Estimates for ideal, clean interfaces

Crystal, Method, Remark, Work of separation [J/m²]
R-3m RbHoO2(0001) on P4/nmm LaOBr(001), ML-r²SCAN+rVV10, -, 0.19
HoHg (110)/CsO (011) interface, ML-r²SCAN+rVV10, this method failed a lab check: work of separation, 0.62
Ni3N (10-11)/PdAs2 (110) interface, ML-r²SCAN+rVV10, -, 3.04
TiSe2 (0001)/V3B4 (001) interface, ML-r²SCAN+rVV10, -, 2.26